A fitted model's guesses (not calculations):

formula  theory  remark  ε(0)
amorphous Si61Mg35Fe4 oxynitride with 45% N  ML-DFT (r2SCAN)  a learned potential made the glass  9
HfBNbOx glass (Hf:B:Nb = 58:26:16)  ML-DFT (r2SCAN)  a learned potential made the glass  15
glassy W–Ag (82 at.% W and 18 at.% Ag)  ML-DFT (r2SCAN)  a learned potential made the glass  18
amorphous Si84La9Al7 oxide  ML-DFT (r2SCAN)  a learned potential made the glass  5.3